{"formula": "PrY2O4Br", "sg": "P4/mmm", "xc": "ML-r2SCAN", "Fröhlich α (electrons)": 2.70}
{"formula": "TcGaTiO7", "sg": "P-3m1", "xc": "ML-r2SCAN+U+rVV10", "predicted minimum direct energy gap [eV]": 2.09}
{"formula": "Ca4SbPdAu4", "sg": "Pm", "xc": "ML-r2SCAN", "elastic anisotropy index Aᵁ": 0.63}
{"formula": "intermetallic CaNiRh", "sg": "Imma", "xc": "ML-r2SCAN", "average elastic wave velocity vm [km/s]": 3.09}
{"formula": "Ti2InN (0001) on Hf5Te4 (110)", "xc": "ML-r2SCAN+rVV10", "shortest distance across the interface [Å]": 2.70}
{"formula": "K2Sr2PN", "sg": "C2/m", "xc": "ML-r2SCAN+rVV10 and r2SCAN", "binding energy of the hole polaron [meV]": 112}
{"formula": "Ca12La2ZrS4I9", "sg": "Pmm2", "xc": "ML-r2SCAN+rVV10", "mass density [g cm⁻³]": 4.04}
{"formula": "magnesium beryllium tin antimonide (MgBeSn2Sb4)", "sg": "I-4", "xc": "ML-r2SCAN and r2SCAN+rVV10", "real part of the refractive index": 3.74}
{"formula": "Hf15ZrScCu2N13", "sg": "P3m1", "xc": "ML-r2SCAN", "energy advantage of parallel spin alignment over the best alternative arrangement [meV per magnetic atom]": 1}
{"formula": "intermetallic YZrAl4Ni2", "sg": "P4/mmm", "xc": "ML-r2SCAN", "total magnetic moment per atom [μB/atom]": 0.000}
{"formula": "ordered Sr0.5Ba0.5S", "sg": "R-3m", "xc": "ML-r2SCAN shifted to the HSE06 gap", "linear absorption coefficient (direct transitions, 589 nm) [per μm]": 0.0}
{"formula": "CaAcIO6", "sg": "P312", "xc": "ML-r2SCAN shifted to the HSE06 gap", "predicted energy difference ΔE (absorption onset minus band gap) [eV]": 0.698}